A fitted model's guesses (not simulated directly):

Calculations on the (001) surface of CaTeO3 [P-1] (from the bulk band edges) with ML-r²SCAN yield an ionization energy of 5.76 eV.
With ML-HSE06+SOC, we obtain for the AlP/MgTe0.5Se0.5 interface, strained to InP (001) (remark: this method failed a lab check) a hole barrier from the first layer into the second of 0.19 eV.
With ML-r2SCAN+rVV10, we obtain for monolayer PdSe2 on ZrC(100) a unrelaxed work of separation of 1.30 J/m².
With ML-HSE06, we obtain for CaRu2As2 [P63/mmc] an estimated band gap of 0.00 eV.